Surrogate-model predictions for known or invented materials (not calculations).

When RhPCl6 (space group C2, No. 5) is calculated with ML-r2SCAN+rVV10 shifted to the HSE06 gap, the direct-transition absorption onset at α = 1 × 10⁴ cm⁻¹ is 3.2 eV.
When LiRbMnI4 (space group I-4, No. 82) is calculated with ML-r2SCAN+U+rVV10 shifted to the HSE06 gap, the direct-transition absorption onset at α = 1 × 10⁴ cm⁻¹ is 4.5 eV.
When CrI2F (space group C2/m, No. 12) is calculated with ML-r2SCAN+U+rVV10 shifted to the HSE06 gap, the direct-transition absorption onset at α = 1 × 10⁴ cm⁻¹ is 2.1 eV.
When NbTeSeI2 (space group P-1) is calculated with ML-r2SCAN+rVV10 shifted to the HSE06 gap, the direct-transition absorption onset at α = 1 × 10⁴ cm⁻¹ is 1.9 eV.
When C10H12CuN8O (space group P-1, No. 2) is calculated with ML-r2SCAN+rVV10 shifted to the HSE06 gap, the direct-transition absorption onset at α = 1 × 10⁴ cm⁻¹ is 3.9 eV.
When PdThS2 (space group P3m1, No. 156) is calculated with ML-r2SCAN+rVV10 shifted to the HSE06 gap, the direct-transition absorption onset at α = 1 × 10⁴ cm⁻¹ is 2.3 eV.
We ran ML-r2SCAN+U shifted to the HSE06 gap on BaGeB2O5 (space group P21/c, No. 14) and found that its direct-transition absorption onset at α = 1 × 10⁴ cm⁻¹ is 5.0 eV.
We ran ML-r2SCAN+rVV10 shifted to the HSE06 gap on Cs2Al4Zn3Se2O8 (space group C2) and found that its direct-transition absorption onset at α = 1 × 10⁴ cm⁻¹ is 4.4 eV.
We ran ML-r2SCAN+U shifted to the HSE06 gap on Li2MnTeO6 (space group P3m1, No. 156) and found that its direct-transition absorption onset at α = 1 × 10⁴ cm⁻¹ is 3.8 eV.
We ran ML-r2SCAN+rVV10 shifted to the HSE06 gap on Sc3AlSnSe7 (space group P63, No. 173) and found that its direct-transition absorption onset at α = 1 × 10⁴ cm⁻¹ is 2.1 eV.
We ran ML-r2SCAN shifted to the HSE06 gap on Li2MnUO6 (space group R3) and found that its direct-transition absorption onset at α = 1 × 10⁴ cm⁻¹ is 3.2 eV.
We ran ML-r2SCAN shifted to the HSE06 gap on VGa2Sn2SbO12 (space group P42nm, No. 102) and found that its direct-transition absorption onset at α = 1 × 10⁴ cm⁻¹ is 3.1 eV.
We ran ML-r2SCAN shifted to the HSE06 gap on K2Ca(SO4)2 (space group Cmcm, No. 63) and found that its direct-transition absorption onset at α = 1 × 10⁴ cm⁻¹ is 8.6 eV.
When BaPd(SeO3)2 (space group Cm) is calculated with ML-r2SCAN shifted to the HSE06 gap, the direct-transition absorption onset at α = 1 × 10⁴ cm⁻¹ is 3.8 eV.
We ran ML-r2SCAN+rVV10 shifted to the HSE06 gap on C4H8Cl3SiO (space group P21/m, No. 11) and found that its direct-transition absorption onset at α = 1 × 10⁴ cm⁻¹ is 6.6 eV.
When Cd(NH3)F2·H2O (space group Cm) is calculated with ML-r2SCAN shifted to the HSE06 gap, the direct-transition absorption onset at α = 1 × 10⁴ cm⁻¹ is 5.9 eV.
We ran ML-r2SCAN shifted to the HSE06 gap on LiVF6 (space group C2/m, No. 12) and found that its direct-transition absorption onset at α = 1 × 10⁴ cm⁻¹ is 5.1 eV.
We ran ML-r2SCAN+rVV10 shifted to the HSE06 gap on ZnF6 (space group P-1, No. 2) and found that its direct-transition absorption onset at α = 1 × 10⁴ cm⁻¹ is 3.8 eV.
We ran ML-r2SCAN+U shifted to the HSE06 gap on MgRuF6 (space group R-3, No. 148) and found that its direct-transition absorption onset at α = 1 × 10⁴ cm⁻¹ is 2.6 eV.
We ran ML-r2SCAN shifted to the HSE06 gap on K4NaAmAlF12 (space group P-1, No. 2) and found that its direct-transition absorption onset at α = 1 × 10⁴ cm⁻¹ is 4.5 eV.
When Pr3Y3Rh2O12 (space group Cc, No. 9) is calculated with ML-r2SCAN shifted to the HSE06 gap, the direct-transition absorption onset at α = 1 × 10⁴ cm⁻¹ is 3.2 eV.
When C4H8MgCl2N8 (space group P21/c, No. 14) is calculated with ML-r2SCAN+rVV10 shifted to the HSE06 gap, the direct-transition absorption onset at α = 1 × 10⁴ cm⁻¹ is 6.1 eV.
We ran ML-r2SCAN+U shifted to the HSE06 gap on Fr2KNiF6 (space group I4/mmm, No. 139) and found that its direct-transition absorption onset at α = 1 × 10⁴ cm⁻¹ is 3.4 eV.
When TlIF4 (space group C2/c, No. 15) is calculated with ML-r2SCAN shifted to the HSE06 gap, the direct-transition absorption onset at α = 1 × 10⁴ cm⁻¹ is 4.5 eV.
When K2In2B2V4O16(OH)2 (space group P-1, No. 2) is calculated with ML-r2SCAN shifted to the HSE06 gap, the direct-transition absorption onset at α = 1 × 10⁴ cm⁻¹ is 4.8 eV.
When PdC10B2H10Cl4 (space group C2/m) is calculated with ML-r2SCAN+rVV10 shifted to the HSE06 gap, the direct-transition absorption onset at α = 1 × 10⁴ cm⁻¹ is 3.1 eV.
When C14H13N3 (space group P-1, No. 2) is calculated with ML-r2SCAN+rVV10 shifted to the HSE06 gap, the direct-transition absorption onset at α = 1 × 10⁴ cm⁻¹ is 3.5 eV.
When Ag2Co2NpS4 (space group C2/m, No. 12) is calculated with ML-r2SCAN shifted to the HSE06 gap, the direct-transition absorption onset at α = 1 × 10⁴ cm⁻¹ is 1.9 eV.
We ran ML-r2SCAN+rVV10 shifted to the HSE06 gap on K4Pu3Mn4Br24 (space group R-3, No. 148) and found that its direct-transition absorption onset at α = 1 × 10⁴ cm⁻¹ is 1.3 eV.
We ran ML-r2SCAN+rVV10 shifted to the HSE06 gap on RbUTaS6 (space group P312, No. 149) and found that its direct-transition absorption onset at α = 1 × 10⁴ cm⁻¹ is 2.0 eV.
When SrZr5O11 (space group P21/c, No. 14) is calculated with ML-r2SCAN shifted to the HSE06 gap, the direct-transition absorption onset at α = 1 × 10⁴ cm⁻¹ is 5.8 eV.
When CaAgW2O8 (space group P-1, No. 2) is calculated with ML-r2SCAN shifted to the HSE06 gap, the direct-transition absorption onset at α = 1 × 10⁴ cm⁻¹ is 1.7 eV.